* MgS0.625Se0.0625Te0.3125/GaAs interface, coherently strained to (110)-oriented Ge: ML-HSE06 + spin-orbit coupling (remark: this method failed a lab check) valence band discontinuity ΔEv (positive if higher in MgS0.625Se0.0625Te0.3125) -1.0 eV